These calculated values have been blurred a little, so none is exact.

Result for Sn$_\text{i}$ diffusion in boron nitride (P6$_{3}$/mmc, hexagonal, net charge 0, unpaired electrons: 2), approximate r2SCAN level, 2D migration barrier in the (0 0 1) plane: 0.51 eV.
In this work, the 3D migration barrier for C migration by the interstitial mechanism in GaSb (F-43m, zinc-blende, charge 0) at the approximate HSE06 level is 0.6 eV.
If you need the 3D migration barrier for Ag$_\text{i}$ diffusion in carbon (Fd$\bar{3}$m, diamond-cubic, singly positive), approximate HSE06 gives about 3.6 eV.
The approximate r2SCAN result for the 3D migration barrier of diffusion of the Cr$_\text{Rh}$-v$_\text{Rh}$ complex in rhodium (Fm$\bar{3}$m, fcc) is 1.5 eV.
The approximate HSE06 functional places the E$_{m}$ along [0 1 0] for Pt$_\text{i}$ diffusion in gallium oxide (C2/m, β-phase, net charge 0) at about 0.9 eV.
When P migration by the vacancy mechanism in BAs (F-43m, zinc-blende, on As's site, paired with a vacancy of As, charge +1) (remark: r2SCAN's barrier changed by +0.53 eV from the smaller supercell to the larger, so it may not be converged in the cell's size; The final single points moved r2SCAN's barrier by -0.16 eV, so it depends on the k-points, or on which electronic state a run finds; In r2SCAN the search met a form with two or more host atoms on other elements' sites, 4.3 eV under the path's top; In r2SCAN a state with 2 unpaired electrons is lower at the lowest form or the saddle, and no path was calculated in it) is treated with approximate HSE06, the 3D migration barrier is about 5.6 eV.
According to approximate r2SCAN, the E$_{m}$ along [1 1 0] for diffusion of the Sr$_\text{Ge}$-v$_\text{Ge}$ complex in germanium dioxide (P4$_{2}$/mnm, rutile, net charge -6) (remark: The guest and the vacancy have formal charges of one sign, so they may repel, and be kept together only by the definition) equals about 2.52 eV.
Checked the approximate r2SCAN 3D migration barrier for diffusion of the Cl$_\text{O}$-v$_\text{O}$ complex in zirconium silicate (I4$_{1}$/amd, zircon-type, triply positive) and got about 3.73 eV.
Method: approximate HSE06; property: 3D migration barrier; structure: diffusion of the Zn$_\text{Sc}$-v$_\text{Sc}$ complex in scandium oxide (Ia$\bar{3}$, bixbyite, net charge -4) (remark: The guest and the vacancy have formal charges of one sign, so they may repel, and be kept together only by the definition); value: 1.66 eV.
[approximate HSE06] The 3D migration barrier for Si migration by the interstitial mechanism in SrTiO3 (I4/mcm, tetragonal, charge +4) is 1.75 eV.
For interstitial vanadium diffusion in InGaAs$_{2}$ (P$\bar{4}$m2, ordered zinc-blende, doubly positive, unpaired electrons: 3), the approximate r2SCAN 2D migration barrier in the (0 0 1) plane is 0.87 eV.
The 2D migration barrier in the (0 0 1) plane that approximate HSE06 assigns to Fe$_\text{i}$ diffusion in silicon carbide (P6$_{3}$mc, 4H, doubly positive) (remark: At the highest saddle the closed shell isn't the lowest electronic state; If the spin changes on the way, to 4 unpaired electrons, the barrier in r2SCAN could be as low as 2.48 eV; If the spin changes on the way, to 4 unpaired electrons, the barrier in HSE06 could be as low as 2.27 eV; If the spin changes on the way, to 2 unpaired electrons, the barrier in r2SCAN in the smaller cell could be as low as 2.63 eV) is 3.43 eV.
Method: approximate HSE06; property: E$_{m}$ along [0 0 1]; structure: Ti$_\text{i}$ diffusion in hafnium silicate (I4$_{1}$/amd, zircon-type, net charge +4) (remark: r2SCAN's barrier changed by +0.55 eV from the smaller supercell to the larger, so it may not be converged in the cell's size); value: about 1.36 eV.
Approximate HSE06 | Ti migration by the interstitial mechanism in BeO (P63mc, wurtzite, charge +2, unpaired electrons: 2) | 2D migration barrier in the (0 0 1) plane | about 0.86 eV
